At the ML-r²SCAN level, a (0001) slab of Na2HfH6 (space group P-3m1) shows a valence band maximum below the vacuum level of 5.00 eV. At the ML-r²SCAN level, a (100) slab of CsPHS3 (space group Cm) shows a valence band maximum below the vacuum level of 5.15 eV. At the ML-r²SCAN level, the (100) surface of Mg16TaNb31O96 (space group P1) shows a valence band maximum below the vacuum level of 7.08 eV. At the ML-r²SCAN level, a (100) slab of Mg3Fe9O16 (space group I-42d) shows a valence band maximum below the vacuum level of 4.72 eV. According to ML-r2SCAN+rVV10, the (-111) surface of Sr3Te4O11 (space group P-1) has a valence band maximum below the vacuum level of 5.79 eV. At the ML-r²SCAN level, the (210) surface of Si3P4 (space group P-43m) shows a valence band maximum below the vacuum level of 5.36 eV. At the ML-r²SCAN level, a (0001) slab of CsDyO2 (space group P63/mmc) (remark: 4f levels left out) shows a valence band maximum below the vacuum level of 1.80 eV. According to ML-r²SCAN, a (001) slab of CuGa2O4 (space group Pnma) has a valence band maximum below the vacuum level of 6.14 eV. According to ML-r2SCAN+U, a (100) slab of LiCuO2 (space group P21/m) has a valence band maximum below the vacuum level of 6.55 eV. According to ML-r²SCAN, a (110) slab of Sr2ScGaO5 (space group Cmc21) has a valence band maximum below the vacuum level of 4.99 eV. According to ML-r²SCAN, a (0001) slab of Cr2Ba(CO3)2 (space group R-3m) has a valence band maximum below the vacuum level of 2.30 eV. At the ML-r²SCAN level, a (001) slab of Rb2LiH2TlO6·4H2O (space group P-1) shows a valence band maximum below the vacuum level of 5.56 eV. At the ML-r2SCAN+rVV10 level, the (010) surface of TaI3 (space group Pmmn) shows a valence band maximum below the vacuum level of 4.91 eV. At the ML-r²SCAN level, a (211) slab of K5TbMo4S16 (space group I41/a) (remark: 4f levels left out) shows a valence band maximum below the vacuum level of 5.43 eV. At the ML-r²SCAN level, the (010) surface of Bi3NbO7 (space group Cmcm) shows a valence band maximum below the vacuum level of 4.82 eV. According to ML-r2SCAN+rVV10, the (001) surface of SrSbS2Cl (space group Pnma) has a valence band maximum below the vacuum level of 5.97 eV. At the ML-r²SCAN level, the (0001) surface of CoGeO3 (space group R-3) shows a valence band maximum below the vacuum level of 4.55 eV. At the ML-r²SCAN level, a (100) slab of Cs2TiMo3O12 (space group C2) shows a valence band maximum below the vacuum level of 7.05 eV. At the ML-r2SCAN+rVV10 level, a (010) slab of NaMn2GaO4 (space group Pmn21) shows a valence band maximum below the vacuum level of 4.06 eV. According to ML-r2SCAN+rVV10, a (100) slab of RhAsS (space group P213) has a valence band maximum below the vacuum level of 5.21 eV. According to ML-r²SCAN, a (10-10) slab of MgP2O6 (space group P321) has a valence band maximum below the vacuum level of 8.75 eV. At the ML-r²SCAN level, a (101) slab of Y2UO6 (space group P2/c) shows a valence band maximum below the vacuum level of 6.54 eV. According to ML-r²SCAN, a (0001) slab of Dy2BAs3O12 (space group P63/m) (remark: 4f levels left out) has a valence band maximum below the vacuum level of 6.49 eV. At the ML-r²SCAN level, a (001) slab of CaZn3Se2S2 (space group P212121) shows a valence band maximum below the vacuum level of 5.95 eV. At the ML-r²SCAN level, a (100) slab of Er2CdS4 spinel (remark: 4f levels left out) shows a valence band maximum below the vacuum level of 5.92 eV. According to ML-r²SCAN, the (110) surface of Bi2O3 (space group P2/c) has a valence band maximum below the vacuum level of 5.12 eV. According to ML-r²SCAN, a (10-10) slab of PbCu2SiS4 (space group P3221) has a valence band maximum below the vacuum level of 5.03 eV. At the ML-r²SCAN level, a (110) slab of Sc3Ga5O12 (space group Ia-3d) shows a valence band maximum below the vacuum level of 6.54 eV. According to ML-r²SCAN, a (100) slab of CsLuP2O7 (space group P21/c) has a valence band maximum below the vacuum level of 6.38 eV. At the ML-r²SCAN level, a (100) slab of Nd2In4O9 (space group Pbam) (remark: 4f levels left out) shows a valence band maximum below the vacuum level of 5.44 eV. At the ML-r2SCAN+rVV10 level, the (011) surface of C14H7N3O6 (space group P2/c) shows a valence band maximum below the vacuum level of 6.32 eV. At the ML-r2SCAN+rVV10 level, a (211) slab of Sc3O3(PO4) (space group P4/mbm) shows a valence band maximum below the vacuum level of 6.91 eV.